Machine-learning estimates for materials that may not exist (not calculations):

## amorphous Si82Al18 oxynitride with 19% N
ML-r2SCAN+rVV10 results
remark: a learned potential made the glass
mean bond length: 1.67 Å

## zirconium-copper-titanium glass (76 at.% Zr, 16 at.% Cu and 8 at.% Ti)
ML-r2SCAN results
remark: a learned potential made the glass
mean bond length: 3.10 Å

## amorphous Hf29.2Ti3La1.3O66.4
ML-r2SCAN+rVV10 results
remark: a learned potential made the glass
mean bond length: 2.11 Å

## amorphous tungsten-phosphorus-hydrogen (11 at.% W, 51 at.% P and 38 at.% H, 2.027 g/cm3)
ML-r2SCAN+rVV10 results
remark: a learned potential made the glass
mean bond length: 2.20 Å

## tungsten-cobalt-boron glass (56 at.% W, 5 at.% Co and 39 at.% B)
ML-r2SCAN results
remark: a learned potential made the glass
mean bond length: 2.57 Å

## amorphous iron-nickel-tellurium (81 at.% Fe, 3 at.% Ni and 16 at.% Te)
ML-r2SCAN results
remark: a learned potential made the glass
mean bond length: 2.64 Å

## amorphous germanium-antimony-selenium (4 at.% Ge, 32 at.% Sb and 64 at.% Se)
ML-r2SCAN+rVV10 results
remark: a learned potential made the glass
mean bond length: 2.60 Å

## amorphous Zn17.7Ti16.5Ga6O59.8
ML-r2SCAN+rVV10 results
remark: a learned potential made the glass
mean bond length: 1.95 Å

## cobalt-yttrium glass (67 at.% Co and 33 at.% Y)
ML-r2SCAN results
remark: a learned potential made the glass
mean bond length: 2.87 Å

## amorphous Si47Al36La17 oxide
ML-r2SCAN+rVV10 results
remark: a learned potential made the glass
mean bond length: 1.92 Å

## iron-zirconium-manganese glass (83 at.% Fe, 15 at.% Zr and 2 at.% Mn)
ML-r2SCAN results
remark: a learned potential made the glass
mean bond length: 2.69 Å

## cobalt-iron-boron glass (72 at.% Co, 11 at.% Fe and 17 at.% B)
ML-r2SCAN results
remark: a learned potential made the glass
mean bond length: 2.43 Å

## amorphous indium-germanium-sulfur (35 at.% In, 27 at.% Ge and 38 at.% S)
ML-r2SCAN+rVV10 results
remark: a learned potential made the glass
mean bond length: 2.58 Å

## amorphous tantalum-arsenic (51 at.% Ta and 49 at.% As)
ML-r2SCAN+rVV10 results
remark: a learned potential made the glass
mean bond length: 2.70 Å

## amorphous Si20.5Y15.4O64.1
ML-r2SCAN+rVV10 results
remark: a learned potential made the glass
mean bond length: 2.01 Å

## amorphous Si14Ta13.7Hf3.4O68.9
ML-r2SCAN+rVV10 results
remark: a learned potential made the glass
mean bond length: 1.84 Å

## amorphous Si28.1B4.6Li2.8O64.5
ML-r2SCAN+rVV10 results
remark: a learned potential made the glass
mean bond length: 1.62 Å

## amorphous Si56Hf44 oxide
ML-r2SCAN+rVV10 results
remark: a learned potential made the glass
mean bond length: 1.87 Å

## amorphous Y13.1Si12.4Al12O62.5
ML-r2SCAN+rVV10 results
remark: a learned potential made the glass
mean bond length: 1.99 Å

## amorphous gallium-tellurium-selenium (14 at.% Ga, 23 at.% Te and 63 at.% Se)
ML-r2SCAN+rVV10 results
remark: a learned potential made the glass
mean bond length: 2.49 Å

## amorphous Si20.6P9.6La8O30.9N30.9
ML-r2SCAN+rVV10 results
remark: a learned potential made the glass
mean bond length: 1.98 Å

## amorphous La22Y9.2B8.8O60
ML-r2SCAN+rVV10 results
remark: a learned potential made the glass
mean bond length: 2.33 Å

## iron-cobalt-phosphorus glass (87 at.% Fe, 4 at.% Co and 9 at.% P)
ML-r2SCAN results
remark: a learned potential made the glass
mean bond length: 2.58 Å

## non-crystalline silicon lanthanum indium oxynitride (La/(Si+La+In) = 0.25, In/(Si+La+In) = 0.06, N/(N+O) = 0.46)
ML-r2SCAN+rVV10 results
remark: a learned potential made the glass
mean bond length: 2.05 Å

## amorphous Ti75B25
ML-r2SCAN results
remark: a learned potential made the glass
mean bond length: 2.70 Å

## hafnium-zirconium-silicon-boron glass (54 at.% Hf, 9 at.% Zr, 20 at.% Si and 17 at.% B)
ML-r2SCAN results
remark: a learned potential made the glass
mean bond length: 2.90 Å

## cobalt-gold-yttrium glass (42 at.% Co, 40 at.% Au and 18 at.% Y)
ML-r2SCAN results
remark: a learned potential made the glass
mean bond length: 2.84 Å

## amorphous In21.8Sn10.7Zn3.8Hf1.9O61.8
ML-r2SCAN+rVV10 results
remark: a learned potential made the glass
mean bond length: 2.12 Å

## amorphous BC:H (19 at.% B, 72 at.% C and 9 at.% H, 2.801 g/cm3)
ML-r2SCAN+rVV10 results
remark: a learned potential made the glass
mean bond length: 1.54 Å

## amorphous Ti82Hf18 oxide
ML-r2SCAN+rVV10 results
remark: a learned potential made the glass
mean bond length: 1.98 Å

## amorphous silicon-selenium (61 at.% Si and 39 at.% Se)
ML-r2SCAN+rVV10 results
remark: a learned potential made the glass
mean bond length: 2.34 Å

## amorphous Hf20.7Te11.3Ge1.3O66.7
ML-r2SCAN+rVV10 results
remark: a learned potential made the glass
mean bond length: 2.06 Å